## RbZn$_{3}$AsS$_{8}$ in Fd-3m
ML-r2SCAN+rVV10 results
highest phonon frequency: 435 cm-1